Estimated by a model fitted to DFT

With ML-estimated HSE06, we obtain for Cl on N's site next to P on B's site in cubic BN a binding energy (positive if they attract) (Cl_N(+2) + P_B(+2) → Cl_N–P_B(+4)) of -3.1 eV. Calculations on an interstitial Mn atom with the Cl-on-C substitution as its nearest neighbour in 4H-SiC with ML-HSE06 yield a fixed-charge binding energy (q = +1) of 1.24 eV. Calculations on Si on Ti's site next to Ti on O's site in tetragonal SrTiO3 in I4/mcm with ML-estimated HSE06 yield a binding energy (positive if they attract) (Fermi level at mid-gap) of 0.83 eV. With ML-estimated HSE06, we obtain for a complex of Mn substituting for In and Sr on the In site in CuAu-I ordered InGaAs2 in P-4m2 (an ordered alloy) a pair binding energy (Mn_In(-1) + Sr_In(-1) → Mn_In–Sr_In(-2)) of -0.2 eV. Calculations on the F interstitial in the first coordination shell of one C atom in place of a host Mo atom in bulk 2H-MoS2 with ML-HSE06 yield a E_B (neutral) of 0.67 eV. Calculations on a complex of a C_O substitution and a Ca_In substitution in bixbyite In2O3 in Ia-3 with ML-estimated HSE06 yield a binding energy (positive if they attract) (between neutral defects) of 3.17 eV. With ML-HSE06, we obtain for the nearest-neighbour pair of one Zr atom in place of a host Zn atom and the H interstitial in zinc-blende ZnSe in F-43m a defect-pair binding energy for Zr_Zn(+2) + H_i(+1) → Zr_Zn–H_i(+3) of -0.63 eV. With ML-predicted HSE06, we obtain for one O atom in an interstitial position next to Li on the Sn sublattice in rutile SnO2 in P42/mnm a Fermi-level-dependent binding energy at the conduction band's bottom of 0.27 eV. Calculations on Sn on the Ga site paired with a Ga_i interstitial in β-Ga2O3 with estimated HSE06 yield a reaction energy gain for Sn_Ga(+1) + Ga_i(+1) + 2 e⁻ → Sn_Ga–Ga_i(0) of -0.23 eV. Calculations on the Cu_i defect paired with one W atom in place of a host Zr atom at nearest-neighbour distance in ZrSiO4 in I41/amd with surrogate HSE06 yield a binding energy associated with W_Zr(+2) + Cu_i(+2) → W_Zr–Cu_i(+4) of -1.13 eV. Calculations on interstitial Mn beside a F interstitial in CaF2 in Fm-3m with surrogate HSE06 yield a binding energy (positive if they attract) (between neutral defects) of 5.14 eV. With surrogate HSE06, we obtain for Ag substituting for Ge next to Au substituting for Ge in zinc-blende SiGe in F-43m (an ordered alloy) a pair binding energy (Ag_Ge(-1) + Au_Ge(-1) → Ag_Ge–Au_Ge(-2)) of 0.46 eV.